Estimated by a model fitted to DFT

monoclinic hafnium oxide, arsenic hopping between interstitial positions, 5+ charge state by estimated r2SCAN -> migration barrier 2.77 eV